Estimated by a model fitted to DFT

Calculations on orthorhombic BaPd(010) on trigonal BaMg2P2(0001) with ML-estimated r2SCAN+rVV10 (remark: this method failed a lab check: work of separation) yield a work of separation of 0.71 J/m². Calculations on rhombohedral HgIn(01-12) on tetragonal FePt(101) with ML-estimated r2SCAN+rVV10 yield a work of separation of 2.17 J/m². With ML-estimated r2SCAN+rVV10, we obtain for cubic SrS(100) on tetragonal ZnSb2O6(100) a work of separation of 0.72 J/m². Calculations on tetragonal Ba2CaWO6(101) on cubic MgAl2O4(111) with ML-estimated r2SCAN+rVV10 yield a work of separation of 3.54 J/m². With ML-estimated r2SCAN+rVV10, we obtain for hexagonal ScB2(10-11) on cubic RuTe2(110) (remark: this method failed a lab check: work of separation) a work of separation of 2.32 J/m². With ML-estimated r2SCAN+rVV10, we obtain for orthorhombic Pd3Te2(110) on orthorhombic Ag3AsS4(010) (remark: this method failed a lab check: work of separation) a work of separation of 0.9 J/m². With ML-estimated r2SCAN+rVV10, we obtain for the interface between Ti(0001) and LaAlO3(11−20) (remark: this method failed a lab check: a work of adhesion's change between two substrates) a work of separation of 2.5 J/m². With ML-estimated r2SCAN+rVV10, we obtain for rhombohedral As(0001) on monoclinic TaTe2(20-1) a work of separation of 0.36 J/m².